compound	space group	case	method	remark	result
amorphous SiO$_2$/HfO$_2$ with a mixed-oxide dipole layer (75% Li, 25% Nb)	-	-	ML-DFT (r2SCAN)	a learned potential made the glass; this method failed a lab check; the HfO2 is largely crystalline	threshold voltage shift ΔV$_{th}$ -0.805 V
P6/mmm LaZn5(0001) on 6H SiC(0001)A, fit 2	-	-	ML-r2SCAN+rVV10	this method failed a lab check	work of separation per unit area 3.71 J/m²
TaAsO$_4$	I4$_1$md, no. 109	point defect Ta$_\text{As}$, in the growth regime where the defect forms most readily	ML-r2SCAN with HSE06 band edges	further charges may be stable	E$_{form}$ (E$_F$ at midgap) 0.95 eV
film of CuPd(110) on In$_2$O$_3$(01$\bar{1}$2) (corundum structure)	-	-	ML-r2SCAN+rVV10	this method failed a lab check	interface separation energy 1.79 J/m²
(101) IrPtEr surface	Imma, no. 74	-	ML-DFT (r2SCAN)	-	surface formation energy 1.91 J/m²
amorphous Al48B19Ca17Si16 oxide	-	-	ML-r2SCAN with HSE06's shift	a learned potential made the glass; this method failed a lab check	predicted Tauc gap 6.31 eV
cubic Laves phase ScNi$_2$(111) on a trigonal SnSe$_2$(0001) substrate	-	-	ML-r2SCAN+rVV10	this method failed a lab check	work of separation per unit area 3.36 J/m²
crystalline NbTlC2 on amorphous HfO2 with 2 O/nm² between them	-	-	ML-DFT (r2SCAN)	a learned potential made the glass	unrelaxed W$_{sep}$ 2.45 J/m²
a-P$_{0.7}$Sc$_{0.3}$O$_{2.2}$ deposited on GaN	-	-	ML-r2SCAN with hybrid band edges	a learned potential made the glass; this method failed a lab check	ΔE$_c$ (P$_{0.7}$Sc$_{0.3}$O$_{2.2}$ minus GaN) 4.17 eV
trigonal Sb$_2$Te(0001) on top of orthorhombic SrZnO$_2$(101)	-	-	ML-r2SCAN+rVV10 with HSE06 band edges	this method failed a lab check	n-type Schottky barrier 2.47 eV
IrMoNb$_6$	Amm2, no. 38	-	ML-DFT (r2SCAN)	-	plasma frequency ω$_p$ 5.85 eV
IrLa$_2$Li$_2$SeCl$_3$	R3m, no. 160	-	ML-DFT (r2SCAN)	-	predicted E$_{gap}$ 1.69 eV